Crystal	Method	Remark	Estimated E_g including tail states [eV]
a-(Y2O3)0.382(Al2O3)0.244(SiO2)0.374	ML-r²SCAN	a learned potential made the glass	4.44